Estimated by a model fitted to DFT

ML-estimated r2SCAN+rVV10 gives rhombohedral CuRhO2(10-14) with a tetragonal SnO2(101) overlayer a work of separation of 2.12 J/m².

ML-estimated r2SCAN+rVV10 gives cubic OsSi(110) with a tetragonal Nb3Si2(100) overlayer (remark: this method failed a lab check: work of separation) a work of separation of 4.71 J/m².

ML-estimated r2SCAN+rVV10 predicts that half-Heusler YPtSb(100) with a CrB-type NiB(010) overlayer (remark: this method failed a lab check: work of separation) has a work of separation of 2.31 J/m².

ML-estimated r2SCAN+rVV10 predicts that cubic V3Sb(111) with a CsCl-type TbZn(100) overlayer has a work of separation of 3.4 J/m².